a-ZrHfTaON (23.1 at.% Zr, 7.1 at.% Hf, 3.7 at.% Ta, 58.8 at.% O and 7.3 at.% N) | ML-r2SCAN (remark: a learned potential made the glass) | zero-frequency dielectric constant 24.0